Approximate values from a learned model.

ML-r2SCAN gives SrZr4(PO4)6 (P2/m, monoclinic) a centre of the most intense infrared absorption band of 1003 cm⁻¹.
ML-r2SCAN+U and PBEsol+U predicts that Np2O2Po (P-3m1) has a centre of the most intense infrared absorption band of 330 cm⁻¹.
ML-r2SCAN predicts that strontium gallate (Pbca, orthorhombic) has a centre of the most intense infrared absorption band of 603 cm⁻¹.
ML-r2SCAN gives Mg6Cd3Co3Ni2S16 (R3m, rhombohedral) a centre of the most intense infrared absorption band of 306 cm⁻¹.